Surrogate-model predictions

ML-predicted r2SCAN+rVV10 predicts that Ta(110) on OsO2(101) (rutile structure) (remark: this method has passed no lab check, and failed one on pairs that react) has a W_sep of 5 J/m².
ML-predicted r2SCAN+rVV10 predicts that a LaCuO₂(011̄2) (R3̄m)/ZrO₂(111) (P2₁/c) junction has a W_sep of 1.4 J/m².
ML-predicted r2SCAN+rVV10 gives Fm-3m TiN(100) on R-3m Ca2PI(10-14) (remark: this method failed a lab check: work of separation) a W_sep of 0.6 J/m².
ML-predicted r2SCAN+rVV10 gives P4/mmm TiAl(101) on R-3 ZnPdF6(0001) (remark: this method failed a lab check: work of separation) a W_sep of 6 J/m².
ML-predicted r2SCAN+rVV10 predicts that P42/mnm TaO2(110) on P4/mbm Hf3Si2(100) has a W_sep of 3.6 J/m².
ML-predicted r2SCAN+rVV10 predicts that an Al(111) (Fm3̄m)/NbIr₃(110) (Pm3̄m) junction has a W_sep of 5.2 J/m².
ML-predicted r2SCAN+rVV10 gives a NiSi(001) (Pnma)/AuBr(001) (P4₂/ncm) junction (remark: this method failed a lab check: work of separation) a W_sep of 0.4 J/m².
ML-predicted r2SCAN+rVV10 predicts that an OsAl₂(110) (I4/mmm)/BeO(101̄0) (P6₃mc) junction has a W_sep of 1.6 J/m².
ML-predicted r2SCAN+rVV10 gives a MgPd(110) (Pm3̄m)/Ti₆O(0001) (P3̄1c) junction a W_sep of 3.3 J/m².
ML-predicted r2SCAN+rVV10 predicts that Fd-3m Bi2Ru2O7(110) on F-43m BeSe(110) (remark: this method failed a lab check: work of separation) has a W_sep of 1.7 J/m².
ML-predicted r2SCAN+rVV10 gives a V₈N(100) (P4₂/mnm)/Au(110) (Fm3̄m) junction a W_sep of 3.9 J/m².
ML-predicted r2SCAN+rVV10 predicts that an YB₁₂(110) (Fm3̄m)/Sr₂B₂O₅(001) (P2₁/c) junction (remark: this method failed a lab check: work of separation) has a W_sep of 1.4 J/m².